A fitted model's guesses for known or invented materials (not simulated directly)

GaSb/In0.25Al0.75As0.3125Sb0.6875 heterostructure, pseudomorphic on GaSb(001) by ML-HSE06 + SOC (remark: this method failed a lab check) → conduction band offset ΔEc (positive if lower in GaSb) 0.36 eV